1. PbZr0.5Ti0.5O3/Ba0.5Pb0.5HfO3 on BiAl0.25Sc0.75O3(001): an ML model of a dielectric-dependent hybrid + SOC (remark: this method failed a lab check) conduction band step from PbZr0.5Ti0.5O3 to Ba0.5Pb0.5HfO3 0.4 eV
2. β-Ga1.75In0.25O3/β-Al1.25In0.5Ga0.25O3 interface on β-Al0.75In0.5Ga0.75O3(010): an ML model of a dielectric-dependent hybrid + SOC (remark: this method failed a lab check) conduction band step from β-In0.25Ga1.75O3 to β-Al1.25In0.5Ga0.25O3 0.6 eV
3. AgNbO3/Pb0.5Ba0.5SnO3 interface on GdScO3(001): an ML model of a dielectric-dependent hybrid + SOC (remark: this method failed a lab check) conduction band step from AgNbO3 to Ba0.5Pb0.5SnO3 0.3 eV
4. β-In0.5Al1.5O3/β-AlGa0.5In0.5O3 interface on β-In0.25Ga1.75O3(010): an ML model of a dielectric-dependent hybrid + SOC (remark: this method failed a lab check) conduction band step from β-Al1.5In0.5O3 to β-AlIn0.5Ga0.5O3 -0.7 eV
5. β-Al0.25In0.5Ga1.25O3/β-Al1.25Lu0.5Ga0.25O3 interface on β-Al0.25In0.25Ga1.5O3(−201): an ML model of a dielectric-dependent hybrid + SOC (remark: this method failed a lab check) conduction band step from β-Al0.25In0.5Ga1.25O3 to β-Al1.25Lu0.5Ga0.25O3 1.5 eV
6. NaSb0.75Ta0.25O3/KNb0.25Ta0.75O3 interface on NdScO3(001): an ML model of a dielectric-dependent hybrid + SOC (remark: this method failed a lab check) conduction band step from NaTa0.25Sb0.75O3 to KTa0.75Nb0.25O3 0.2 eV
7. Ca0.5Pb0.5GeO3/K0.5Na0.5Ta0.25Nb0.75O3 on K0.5Ag0.5NbO3(001): an ML model of a dielectric-dependent hybrid + SOC (remark: this method failed a lab check) conduction band step from Ca0.5Pb0.5GeO3 to K0.5Na0.5Ta0.25Nb0.75O3 0.7 eV
8. LaScO3/Pb0.5Sr0.5TiO3 interface on K0.5Ag0.5Ta0.75Sb0.25O3(001): an ML model of a dielectric-dependent hybrid + SOC (remark: this method failed a lab check) conduction band step from LaScO3 to Sr0.5Pb0.5TiO3 -2.6 eV
9. NaTaO3/SrSn0.75Hf0.25O3 interface on Ba0.5Pb0.5Hf0.25Sn0.75O3(001): an ML model of a dielectric-dependent hybrid + SOC (remark: this method failed a lab check) conduction band step from NaTaO3 to SrHf0.25Sn0.75O3 0.7 eV
10. PbTiO3/La0.5Y0.5ScO3 on LaAl0.25Sc0.75O3(001): an ML model of a dielectric-dependent hybrid + SOC (remark: this method failed a lab check) conduction band step from PbTiO3 to La0.5Y0.5ScO3 2.9 eV
11. AgTa0.75Nb0.25O3/AgNbO3 on K0.5Na0.5TaO3(001): an ML model of a dielectric-dependent hybrid + SOC (remark: this method failed a lab check) conduction band step from AgTa0.75Nb0.25O3 to AgNbO3 -0.5 eV
12. PbHfO3/Pb0.5Sr0.5ZrO3 interface on PbHf0.75Sn0.25O3(001): an ML model of a dielectric-dependent hybrid + SOC (remark: this method failed a lab check) conduction band step from PbHfO3 to Sr0.5Pb0.5ZrO3 0.9 eV
13. AgTa0.5Nb0.5O3/LaAlO3 on LaAl0.75Sc0.25O3(001): an ML model of a dielectric-dependent hybrid + SOC (remark: this method failed a lab check) conduction band step from AgTa0.5Nb0.5O3 to LaAlO3 2.2 eV
14. CaZrO3/PbTiO3 on SrZr0.75Hf0.25O3(001): an ML model of a dielectric-dependent hybrid + SOC (remark: this method failed a lab check) conduction band step from CaZrO3 to PbTiO3 -2.2 eV
15. β-In0.5Ga1.5O3/β-AlIn0.25Ga0.75O3 on β-AlGaO3(001): an ML model of a dielectric-dependent hybrid + SOC (remark: this method failed a lab check) conduction band step from β-In0.5Ga1.5O3 to β-AlIn0.25Ga0.75O3 1.0 eV
16. β-In0.25Al0.75GaO3/β-In0.5Al1.5O3 interface on β-Al0.5Ga1.5O3(001): an ML model of a dielectric-dependent hybrid + SOC (remark: this method failed a lab check) conduction band step from β-Al0.75In0.25GaO3 to β-Al1.5In0.5O3 0.3 eV
17. β-Al1.5In0.25Ga0.25O3/β-Al1.25In0.25Ga0.5O3 interface on β-Al0.75Ga1.25O3(010): an ML model of a dielectric-dependent hybrid + SOC (remark: this method failed a lab check) conduction band step from β-Al1.5In0.25Ga0.25O3 to β-Al1.25In0.25Ga0.5O3 -0.2 eV
18. CaTiO3/KNbO3 interface on NdGaO3(001): an ML model of a dielectric-dependent hybrid + SOC (remark: this method failed a lab check) conduction band step from CaTiO3 to KNbO3 -1.0 eV
19. YScO3/La0.5Bi0.5LuO3 on LaInO3(001): an ML model of a dielectric-dependent hybrid + SOC (remark: this method failed a lab check) conduction band step from YScO3 to La0.5Bi0.5LuO3 -1.5 eV
20. LaSc0.25Al0.75O3/PbHf0.25Zr0.75O3 interface on KTaO3(001): an ML model of a dielectric-dependent hybrid + SOC (remark: this method failed a lab check) conduction band step from LaAl0.75Sc0.25O3 to PbZr0.75Hf0.25O3 -2.1 eV
21. LaScO3/Pb0.5Ca0.5SnO3 interface on LaIn0.5Lu0.5O3(001): an ML model of a dielectric-dependent hybrid + SOC (remark: this method failed a lab check) conduction band step from LaScO3 to Ca0.5Pb0.5SnO3 -2.4 eV
22. β-AlGaO3/β-Ga0.5Al1.5O3 interface on β-Ga2O3(001): an ML model of a dielectric-dependent hybrid + SOC (remark: this method failed a lab check) conduction band step from β-AlGaO3 to β-Al1.5Ga0.5O3 0.4 eV
23. β-In0.25Al0.75GaO3/β-Ga0.75Al1.25O3 interface on β-AlGaO3(010): an ML model of a dielectric-dependent hybrid + SOC (remark: this method failed a lab check) conduction band step from β-Al0.75In0.25GaO3 to β-Al1.25Ga0.75O3 0.9 eV
24. KSb0.5Ta0.5O3/AgTaO3 interface on K0.5Na0.5NbO3(001): an ML model of a dielectric-dependent hybrid + SOC (remark: this method failed a lab check) conduction band step from KTa0.5Sb0.5O3 to AgTaO3 -0.9 eV
25. β-Al1.5In0.5O3/β-Al0.75In0.5Ga0.75O3 on β-Al1.25In0.5Ga0.25O3(−201): an ML model of a dielectric-dependent hybrid + SOC (remark: this method failed a lab check) conduction band step from β-Al1.5In0.5O3 to β-Al0.75In0.5Ga0.75O3 -0.8 eV
26. SrZrO3/SrSn0.75Hf0.25O3 interface on Sr0.5Pb0.5Sn0.75Ti0.25O3(001): an ML model of a dielectric-dependent hybrid + SOC (remark: this method failed a lab check) conduction band step from SrZrO3 to SrHf0.25Sn0.75O3 -0.7 eV
27. β-Ga1.75In0.25O3/β-Ga1.5In0.5O3 interface on β-Al0.25Ga1.75O3(010): an ML model of a dielectric-dependent hybrid + SOC (remark: this method failed a lab check) conduction band step from β-In0.25Ga1.75O3 to β-In0.5Ga1.5O3 -0.3 eV
28. AgNbO3/KNbO3 interface on SrZrO3(001): an ML model of a dielectric-dependent hybrid + SOC (remark: this method failed a lab check) conduction band step from AgNbO3 to KNbO3 0.0 eV
29. LaScO3/Ag0.5K0.5TaO3 interface on SrZrO3(001): an ML model of a dielectric-dependent hybrid + SOC (remark: this method failed a lab check) conduction band step from LaScO3 to K0.5Ag0.5TaO3 -2.3 eV
30. Pb0.5Ba0.5HfO3/Pb0.5Sr0.5TiO3 interface on LaScO3(001): an ML model of a dielectric-dependent hybrid + SOC (remark: this method failed a lab check) conduction band step from Ba0.5Pb0.5HfO3 to Sr0.5Pb0.5TiO3 -1.2 eV
31. CaSn0.75Ge0.25O3/YScO3 on La0.5Bi0.5Al0.5Sc0.5O3(001): an ML model of a dielectric-dependent hybrid + SOC (remark: this method failed a lab check) conduction band step from CaSn0.75Ge0.25O3 to YScO3 2.7 eV
32. PbTi0.5Sn0.5O3/SrHfO3 interface on BaZrO3(001): an ML model of a dielectric-dependent hybrid + SOC (remark: this method failed a lab check) conduction band step from PbSn0.5Ti0.5O3 to SrHfO3 2.3 eV